compound; space group; method; valence spin splitting [meV]
orthorhombic NaAg₂TaS₄; Ama2; ML-r2SCAN+SOC; 0.00
orthorhombic KIn₂F₇; Immm; ML-r2SCAN+SOC; 0.00